# Learned estimates of DFT results for known or invented materials (not calculations)

When ScZn on InAs(001) is calculated with ML-r²SCAN, the interface energy is -0.70 J/m².